Estimates, from a fitted model

Columns: ML-estimated a lattice parameter [Å]; ML-estimated formation enthalpy per atom [eV/atom]; ML-estimated bulk modulus [GPa]; ML-estimated Debye θ [K]; ML-estimated highest zone-center phonon frequency [cm⁻¹]
LiIr2 (#227) is 6.64 -0.10 200 280 328
Li13Ho5 (#164) is 6.258 0.03 19 210 318
Fe2Co2C (#227) is 6.90 0.02 210 430 661
PrCPt2 (#180) is 4.572 -0.67 160 240 600
FeSbCu2 (I4/mmm) is 4.704 0.02 110 260 202
Nd3CdInSe7 (P63) is 10.10 -1.6 54 220 236
Zr4Re2S (#227) is 11.65 -0.72 170 260 375
TiSiGe (P-62m) is 5.012 -0.53 130 550 401
KBaS2 (#166) is 5.129 -1.8 31 220 310
Ca3Si9Ge36O (#160) is 8.88 -0.10 71 340 430
CeCd3 (#194) is 6.35 -0.31 56 190 142
ScCo2Ge2 (I4/mmm) is 3.841 -0.56 140 410 345
FeCo3Rh2 (#164) is 2.979 -0.08 190 390 253
In(MnSn)6 (#191) is 5.527 -0.07 66 290 236
Li4ZnAs2 (R-3m) is 4.480 -0.69 36 360 420
EuMg2H8Os (#131) is 5.478 -0.44 57 390 1816
LaB2Au2 (#139) is 4.171 -0.44 130 270 652
TbAu3C7 (R-3c) is 6.35 0.27 77 240 1822
VPdRu2 (#194) is 3.729 -0.18 250 430 250
NdSi2In2 (#139) is 4.385 -0.41 70 270 329
KTa0.2Nb0.8O3 (Pm-3m) is 4.060 -2.8 160 510 633
KBa3Mg4Nb7Ni3O28 (#186) is 5.682 -2.8 140 490 869
Rb3Zr2F9 (P63/mmc) is 6.013 -3.5 26 240 533
Na2MoSeS6 (#198) is 9.13 -0.70 20 220 519